Estimates, from a fitted model

Columns: ML-estimated bandgap [eV]; ML-estimated energy of formation [eV/atom]
Ti₂MnCaO₆ (R3̄) | 1.98 -3.14
Al₂Ga₃HSe₈ | 2.81 -0.81
Zn₁.₈₅Cd₁.₁₅P₂ | 1.05 -0.29
FeTe₀.₉₄S₄Se₀.₀₆ (I4₁/a) | 1.25 -0.22
CuMnSc₄S₈ | 1.68 -1.76
Rb₀.₂Na₁.₈EuSnS₄ | 2.24 -1.42
AgCd3InS5 | 2.02 -0.65
Cs₂CoCl₂Br₂ | 3.50 -1.69